Machine-learning estimates, not calculations

| Crystal | Space group | Case | Method | Remark | Result |
|---|---|---|---|---|---|
| zinc-blende InP | - | Re–Sb defect pair (Re(In)–Sb(In)) | surrogate HSE06 | - | Eb (energy released on pairing) for Re(In) (q = 0) + Sb(In) (q = +1) → (Re(In)–Sb(In)) (q = +1) 0.19 eV |
| beta-Si3N4 | - | C–Y defect pair (C(N)–Y(Si)) | estimated HSE06 | shallow levels aren't counted | E_CBM - E(-/2-) 2.65 eV |
| rhombohedral TaLiO3 | R3c | diffusion of O-site Te via O vacancies, +2 charge state | surrogate r2SCAN | - | migration barrier 2.74 eV |
| α-GaN | - | C–Ta defect pair (C(Ga)–Ta(Ga)) | ML-HSE06 | - | Eb (energy released on pairing) for C(Ga) (q = +1) + Ta(Ga) (q = 0) + e⁻ → (C(Ga)–Ta(Ga)) (q = 0) 1.12 eV |
| zinc-blende ZnTe | - | Cl–Sn defect pair (Cl(Te)–Sn(Zn)) | ML-predicted HSE06 | shallow levels aren't counted | E(3+/+) - E_VBM 0.33 eV |
| cubic Y2O3 | Ia-3 | Mg on Y's site next to interstitial Mn | ML-predicted HSE06 | shallow levels aren't counted | E(+/0) - E_VBM 3.11 eV |
| fcc Ag | Fm-3m | diffusion of Ag-site O via Ag vacancies | ML-estimated r2SCAN | - | migration barrier 0.45 eV |
| 2H-WSe2 | - | Ga–O defect pair (Ga(W)–O(Se)) | ML-HSE06 | - | Eb (energy released on pairing) for Ga(W) (q = -2) + O(Se) (q = 0) → (Ga(W)–O(Se)) (q = -2) 0.26 eV |
| InGaZnO4 | P2/m | Al on In's site next to Si on Zn's site, an ordered alloy | surrogate HSE06 | - | Eb (energy released on pairing) for Al(In) (q = 0) + Si(Zn) (q = +2) → (Al(In)–Si(Zn)) (q = +2) 0.04 eV |
| diamond (C) | - | N–O defect pair (N(C)–O(C)) | ML-predicted HSE06 | - | Eb (energy released on pairing) for N(C) (q = +1) + O(C) (q = 0) → (N(C)–O(C)) (q = +1) 2.51 eV |
| diamond-cubic Ge | Fd-3m | Be–Cl defect pair (Be(i)–Cl(i)) | ML-HSE06 | - | Eb (energy released on pairing) for Be(i) (q = 0) + Cl(i) (q = +1) → (Be(i)–Cl(i)) (q = +1) 1.14 eV |
| fluorite-type CoSi2 | Fm-3m | diffusion of Co-site Ba via Co vacancies | ML-estimated r2SCAN | - | migration barrier 2.97 eV |